Machine-learning estimates, not calculations

Compound & Space group & System & Method & Remark & Result \\
\hline
cubic Y2O3 & Ia-3 & C on O's site next to Mn on Y's site & surrogate HSE06 & shallow levels aren't counted & transition level below conduction band (-2/-3) 1.11 eV \\
beta-Ga$_2$O$_3$ & C2/m, #12 & P$_{\mathrm{Ga}}$-S$_{\mathrm{O}}$ associate & ML-predicted HSE06 & shallow levels aren't counted & transition level below conduction band (+6/+4) 3.36 eV \\
α-Al2O3 & R-3c & Br on O's site next to interstitial C & ML-estimated HSE06 & shallow levels aren't counted & transition level below conduction band (+3/+2) 5.95 eV \\
quartz (SiO$_2$) & P3$_2$21, #154 & Hf$_{\mathrm{Si}}$-S$_{\mathrm{O}}$ associate & estimated HSE06 & shallow levels aren't counted & transition level below conduction band (+1/0) 5.63 eV \\
m-ZrO$_2$ & - & Cu$_{\mathrm{i}}$-Cu$_{\mathrm{i}}$ associate & surrogate HSE06 & shallow levels aren't counted & transition level below conduction band (+3/+2) 3.03 eV \\
cubic Sc$_2$O$_3$ & Ia$\bar{3}$, #206 & Si$_{\mathrm{Sc}}$-C$_{\mathrm{i}}$ associate & surrogate HSE06 & shallow levels aren't counted & transition level below conduction band (+5/+3) 3.83 eV \\
4H-SiC & - & Li$_{\mathrm{i}}$-N$_{\mathrm{i}}$ associate & surrogate HSE06 & shallow levels aren't counted & transition level below conduction band (+2/+1) 2.8 eV \\
beta-Si$_3$N$_4$ & P6$_3$/m, #176 & Na$_{\mathrm{Si}}$-Zr$_{\mathrm{Si}}$ associate & ML-estimated HSE06 & shallow levels aren't counted & transition level below conduction band (+1/0) 5.32 eV \\
HfZrO4 & Pc & F on O's site next to Se on O's site, an ordered alloy & ML-HSE06 & shallow levels aren't counted & transition level below conduction band (+1/-1) 0.49 eV \\